Calculated results with some random noise added

| crystal | space group | case | functional | charge-state transition level (0/-2) under the CBM [eV] |
|---|---|---|---|---|
| monoclinic HfO2 | P21/c | Sn on Hf's site next to interstitial O | approximate HSE06 | 2.5 |